{"compound": "Ti2Rh3Pt3", "space_group": "Pmmm", "method": "ML-DFT (r2SCAN)", "states at the Fermi level [per eV per atom]": 0.569}
{"compound": "MnRhZn₂", "space_group": "Fmmm", "method": "ML-DFT (r2SCAN)", "magnetisation [T]": 0.813}